Estimates, from a fitted model

# ML-estimated band gap [electron-volts]; ML-estimated highest optical phonon frequency [cm⁻¹]; ML-estimated optical dielectric constant; ML-estimated Debye temperature [K]; ML-estimated bulk modulus [GPa]
Dy2S0.9Te0.1O2: 3.87 500 4.82 367 123
Mg0.98Cd0.02MoN2: 1.66 780 10.7 748 253
O4Pr4S4Ti: 1.20 570 6.2 325 94
B4SnS7: 2.91 800 7.1 400 51
Be6Sr2MgN6: 3.31 1100 4.31 656 119
B15K: 0.58 1200 7.7 1111 163
P2_1/c InMg3Sb3: 0.71 250 12.9 217 37.6
CdCu2Sn0.8Ge0.2Se4: 0.97 250 9.2 224 60